# Output of a DFT surrogate for real and hypothetical materials (not calculations)

Crystal & Space group & System & Method & Remark & IP [eV] \\
\hline
LiLaO2 & P21/c & (11-1) surface & ML-r²SCAN & - & 4.53 \\
(010)-oriented ZnCrBe$_{2}$O$_{6}$ surface & No. 14 & - & ML-r²SCAN & - & 7.21 \\
(001)-oriented OsBr$_{4}$ surface & No. 12 & - & ML-r2SCAN+rVV10 & - & 6.08 \\
SnSe & P21/c & (100) surface & ML-r²SCAN & - & 4.69 \\
(210)-oriented BaLiAs surface & No. 62 & - & ML-r²SCAN & - & 3.48 \\
(110)-oriented Pd$_{3}$Nb$_{2}$Se$_{8}$ surface & No. 55 & - & ML-r²SCAN & - & 5.44 \\
(120)-oriented ordered Mg$_{0.0625}$Hg$_{0.5}$Zn$_{0.4375}$O surface & No. 12 & - & ML-r²SCAN & - & 5.56 \\
CaZnO2 & Pnma & (001) surface & ML-r²SCAN & - & 5.79 \\
(110)-oriented AcHO surface & No. 216 & - & ML-r²SCAN & - & 4.26 \\
CaAl2I8 & C2/m & (20-1) surface & ML-r2SCAN+rVV10 & - & 6.67 \\
(100)-oriented MgCeNa$_{2}$S$_{4}$ surface & No. 6 & - & ML-r²SCAN & - & 5.25 \\
(102)-oriented Mn$_{3}$ZnO$_{4}$ surface & No. 121 & - & ML-r²SCAN & - & 4.29 \\
(101)-oriented ordered Cs$_{0.25}$K$_{0.5}$Li$_{0.25}$Se surface & No. 62 & - & ML-r²SCAN & - & 3.39 \\
(001)-oriented SrMoP$_{2}$O$_{8}$ surface & No. 2 & - & ML-r2SCAN+U & - & 6.21 \\
K4Zn3S5 & Pnma & (212) surface & ML-r²SCAN & - & 3.94 \\
(101)-oriented YPSe$_{4}$ surface & No. 142 & - & ML-r²SCAN & - & 5.85 \\
(110)-oriented MoOF$_{4}$ surface & No. 85 & - & ML-r²SCAN & - & 10.21 \\
(11$\bar{2}$0)-oriented AlTmO$_{3}$ surface & No. 185 & - & ML-r²SCAN & 4f levels left out & 6.08 \\
(116)-oriented SnZrMgO$_{4}$ surface & No. 139 & - & ML-r²SCAN & - & 4.93 \\
RaYCuSe3 & Cmcm & (110) surface & ML-r²SCAN & - & 4.22 \\
(10$\bar{1}$)-oriented CuY$_{2}$LiSe$_{4}$ surface & No. 10 & - & ML-r²SCAN & - & 4.87 \\
(110)-oriented V$_{2}$Mg$_{2}$O$_{7}$ surface & No. 12 & - & ML-r2SCAN+rVV10 & - & 7.89 \\
K3SbTe3 & P213 & (100) surface & ML-r2SCAN+rVV10 & - & 4.41 \\
(011)-oriented TaScHg$_{2}$O$_{6}$ surface & No. 14 & - & ML-r²SCAN & - & 6.35 \\